Surrogate-model predictions

{"compound": "film of Pd2B(110) on Cu2ZnSiS4(010)", "method": "ML-r2SCAN+rVV10", "remark": "this method failed a lab check: work of separation", "work of separation per unit area [J m-2]": 0.99}
{"compound": "Pm-3n Cr3Si(100) on P63/mmc CuS(0001)", "method": "ML-r2SCAN+rVV10", "work of separation per unit area [J m-2]": 3.38}
{"compound": "R-3m Ti8C5(0001) on P63mc AlN(0001)B", "method": "ML-r2SCAN+rVV10", "remark": "this method failed a lab check: work of separation", "work of separation per unit area [J m-2]": 5.95}
{"compound": "film of InBi(001) on ZnO2H2(101)", "method": "ML-r2SCAN+rVV10", "remark": "this method failed a lab check: work of separation", "work of separation per unit area [J m-2]": 0.44}
{"compound": "film of Zr3AlN(021) on SiO2(001) [P41212]", "method": "ML-r2SCAN+rVV10", "remark": "this method failed a lab check: work of separation", "work of separation per unit area [J m-2]": 2.67}
{"compound": "I4/mmm Sr2TiO4(110) on Cmcm KCuO2(010)", "method": "ML-r2SCAN+rVV10", "work of separation per unit area [J m-2]": 0.26}
{"compound": "film of MgAu(100) on CdP2(010)", "method": "ML-r2SCAN+rVV10", "remark": "this method failed a lab check: work of separation", "work of separation per unit area [J m-2]": 1.23}
{"compound": "film of Rh(110) on ZrW2(111)", "method": "ML-r2SCAN+rVV10", "work of separation per unit area [J m-2]": 5.89}
{"compound": "film of PbTe(100) on GeSe(100)", "method": "ML-r2SCAN+rVV10", "work of separation per unit area [J m-2]": 0.4}
{"compound": "Ca(111)/N-terminated Ta2N(0001)", "method": "ML-r2SCAN+rVV10", "remark": "this method has passed no lab check, and failed one on pairs that react", "interface separation energy [J m-2]": 2.62}
{"compound": "film of KCl(110) on Xe(111)", "method": "ML-r2SCAN+rVV10", "work of separation per unit area [J m-2]": 0.12}
{"compound": "film of Tc(10-10) on PtGe2(110)", "method": "ML-r2SCAN+rVV10", "work of separation per unit area [J m-2]": 3.1}
{"compound": "film of Pt2Ge3(100) on SiC(111)A [F-43m]", "method": "ML-r2SCAN+rVV10", "remark": "this method failed a lab check: work of separation", "work of separation per unit area [J m-2]": 3.64}
{"compound": "Cd(0001) on Y-ended YB2(0001) (aluminium diboride structure)", "method": "ML-r2SCAN+rVV10", "remark": "this method has passed no lab check, and failed one on pairs that react", "interface separation energy [J m-2]": 1.74}
{"compound": "P63/mmc Mg(0001) on Pnma Cr3C2(101)", "method": "ML-r2SCAN+rVV10", "work of separation per unit area [J m-2]": 2.66}
{"compound": "film of TmMg(100) on hexagonal GaN(10-10)", "method": "ML-r2SCAN+rVV10", "remark": "this method failed a lab check: work of separation", "work of separation per unit area [J m-2]": 2.99}
{"compound": "Sn(100)/layered boron nitride-type BN(0001)", "method": "ML-r2SCAN+rVV10", "remark": "this method failed its lab check", "interface separation energy [J m-2]": 0.31}
{"compound": "film of Bi2Ru2O7(111) on YGa2(0001)", "method": "ML-r2SCAN+rVV10", "work of separation per unit area [J m-2]": 4.58}
{"compound": "film of Na2O(111) on AlP(111)A", "method": "ML-r2SCAN+rVV10", "work of separation per unit area [J m-2]": 1.77}
{"compound": "film of Zr2Ni(110) on Sr3P2O8(0001)", "method": "ML-r2SCAN+rVV10", "remark": "this method failed a lab check: work of separation", "work of separation per unit area [J m-2]": 1.52}
{"compound": "film of CuSe2(010) on LiF(100)", "method": "ML-r2SCAN+rVV10", "remark": "this method failed a lab check: work of separation", "work of separation per unit area [J m-2]": 0.21}
{"compound": "CoAl(110)/polar orthorhombic hafnia-type HfO2(100)", "method": "ML-r2SCAN+rVV10", "remark": "this method failed a lab check: a work of adhesion's change between two substrates", "interface separation energy [J m-2]": 1.48}
{"compound": "film of Pd4S(001) on ZrC(100)", "method": "ML-r2SCAN+rVV10", "work of separation per unit area [J m-2]": 3.14}
{"compound": "film of ScSe(100) on Nb3Pt(100)", "method": "ML-r2SCAN+rVV10", "work of separation per unit area [J m-2]": 2.17}